Surrogate-model predictions

[ML-HSE06] rutile (TiO2), Te in place of one O atom beside Al in place of one Ti atom: pair binding energy for a Fermi level at mid-gap = 0.37 eV
[surrogate HSE06] zinc-blende InP, first-neighbour pair formed by a single Zr atom replacing In and the Be interstitial: binding energy (positive if they attract) (Zr_In(+1) + Be_i(+2) → Zr_In–Be_i(+3)) = -0.66 eV